Estimated by a model fitted to DFT

{"compound": "film of ZrTe5(010) on ScSe(100)", "method": "ML-predicted r2SCAN+rVV10", "ideal work of separation [J m-2]": 0.6}
{"compound": "film of As2Te3(001) on CaIn2P2(0001)", "method": "ML-predicted r2SCAN+rVV10", "ideal work of separation [J m-2]": 1}
{"compound": "film of Sr2Ta2O7(010) on Mg2Si(110)", "method": "ML-predicted r2SCAN+rVV10", "ideal work of separation [J m-2]": 0.7}
{"compound": "Sb(0001) on SiO2(110) (rutile structure)", "method": "ML-predicted r2SCAN+rVV10", "remark": "this method failed a lab check: a work of adhesion's change between two substrates", "ideal work of separation [J m-2]": 0.3}
{"compound": "I4/mmm NbGa3(001) on Fm-3m Au(110)", "method": "ML-predicted r2SCAN+rVV10", "ideal work of separation [J m-2]": 2.5}
{"compound": "film of La2BiO2(101) on NbB2(10-11)", "method": "ML-predicted r2SCAN+rVV10", "ideal work of separation [J m-2]": 1.3}
{"compound": "Fm-3m Ir(110) on P63/mmc Hf(10-10)", "method": "ML-predicted r2SCAN+rVV10", "ideal work of separation [J m-2]": 6.3}
{"compound": "film of Nb3Au(100) on ZrB12(100)", "method": "ML-predicted r2SCAN+rVV10", "ideal work of separation [J m-2]": 5.4}
{"compound": "Pm-3m CoAl(111) on P63/mmc Ti3SiC2(0001)", "method": "ML-predicted r2SCAN+rVV10", "ideal work of separation [J m-2]": 5.1}
{"compound": "film of GdScO3(100) on KTaO3(110)", "method": "ML-predicted r2SCAN+rVV10", "ideal work of separation [J m-2]": 2.9}
{"compound": "film of rhombohedral InSe(0001) on 4H SiC(0001)B", "method": "ML-predicted r2SCAN+rVV10", "ideal work of separation [J m-2]": 0.6}
{"compound": "film of LaBi(100) on Ba2NF(01-12)", "method": "ML-predicted r2SCAN+rVV10", "remark": "this method failed a lab check: work of separation", "ideal work of separation [J m-2]": 0.4}
{"compound": "B-terminated ReB2(0001) (rhenium diboride type)/Rh(111) interface", "method": "ML-predicted r2SCAN+rVV10", "remark": "this method has passed no lab check, and failed one on pairs that react", "ideal work of separation [J m-2]": 4}
{"compound": "Fd-3m LaNi2(100) on Fm-3m MnS(100)", "method": "ML-predicted r2SCAN+rVV10", "remark": "this method failed a lab check: work of separation", "ideal work of separation [J m-2]": 1.8}
{"compound": "P63/mmc Tm(10-10) on P4/mmm MnIr(112)", "method": "ML-predicted r2SCAN+rVV10", "ideal work of separation [J m-2]": 3.8}
{"compound": "film of YMg(100) on LaZn(110)", "method": "ML-predicted r2SCAN+rVV10", "ideal work of separation [J m-2]": 1.9}
{"compound": "P42/mnm MoO2(001) on Pm-3n V3Sn(100)", "method": "ML-predicted r2SCAN+rVV10", "ideal work of separation [J m-2]": 3.5}
{"compound": "film of ZrNi3(0001) on Y2Si2O7(010)", "method": "ML-predicted r2SCAN+rVV10", "remark": "this method failed a lab check: work of separation", "ideal work of separation [J m-2]": 1.4}
{"compound": "film of PdSb2(111) on CuPN2(100)", "method": "ML-predicted r2SCAN+rVV10", "remark": "this method failed a lab check: work of separation", "ideal work of separation [J m-2]": 2.3}
{"compound": "Fm-3m NiSi2(110) on P4/mmm MnPt(101)", "method": "ML-predicted r2SCAN+rVV10", "ideal work of separation [J m-2]": 3.2}
{"compound": "P63/mmc Be(10-11) on Pbcn W2C(111)", "method": "ML-predicted r2SCAN+rVV10", "ideal work of separation [J m-2]": 4.1}
{"compound": "film of CoCr2O4(100) on Sr3Sn2O7(100)", "method": "ML-predicted r2SCAN+rVV10", "ideal work of separation [J m-2]": 1.7}
{"compound": "Pm-3n Nb3Ge(100) on Fm-3m Al(100)", "method": "ML-predicted r2SCAN+rVV10", "ideal work of separation [J m-2]": 3.8}
{"compound": "film of Sc5Ge3(10-11) on CaCd2As2(0001)", "method": "ML-predicted r2SCAN+rVV10", "remark": "this method failed a lab check: work of separation", "ideal work of separation [J m-2]": 1.6}